R-3m CuAlO2(01-12) on Pnma BiCuS2(001) was studied in ML-r2SCAN+rVV10 with HSE06 band edges, where its barrier height for holes going from CuAlO2 to BiCuS2 equals -0.09 eV.
Within ML-r2SCAN with HSE06 band edges, the Y3Au2/6H-SiC(0001) interface (remark: this method failed a lab check) is found to have an n-SBH of 0.95 eV.